Gd₂As₄O₁₃ (C2/c, monoclinic), (001) slab, from the bulk band edges / ML-r2SCAN / ionization potential: 7.55 eV
glassy Se₈₀S₁₁Sr₉ / ML-r2SCAN with HSE06's shift (remark: a learned potential made the glass; this method failed a lab check) / estimated Tauc gap: 1.57 eV
CaYAgTeSe₂ (Cmcm, orthorhombic) / ML-r2SCAN+rVV10 / estimated band gap: 1.22 eV
Li₂Ga₂Se₃S (C2, monoclinic), H_Se center / ML-HSE06 (remark: further charges may be stable) / transition level above valence band (+1/0): 1.86 eV
glassy ZrO₂/Al₂O₃-doped HfO₂ (4.1 mol% ZrO₂ and 3.6 mol% Al₂O₃) / ML-r2SCAN+rVV10 (remark: a learned potential made the glass) / Young's modulus: 152 GPa
Nb in hcp Co at 550 K / ML-r2SCAN / free energy of segregation to grain boundaries: -0.49 eV
Ta₆GeP₂ (P3̄1m, trigonal), (0001) slab / ML-r2SCAN / work function: 4.18 eV
iridium (Fm3̄m, cubic), dilute-limit Pd incorporation / ML-r2SCAN / heat of solution from its element: 0.63 eV
amorphous Ti48Si30Ca22 oxide / ML-r2SCAN (remark: a learned potential made the glass) / static dielectric constant: 14.1
amorphous Ba58Ta26Ni16 oxide / ML-r2SCAN+rVV10 (remark: a learned potential made the glass) / formation energy: -3.02 eV/atom
glassy Mo₈₀Nb₁₂N₈ / ML-r2SCAN (remark: a learned potential made the glass) / density: 9.52 g/cm³
Ca₃Mg₂Be₉Ni₆O₂₀ (P1̄, triclinic) / ML-PBE0 / static permittivity: 11.1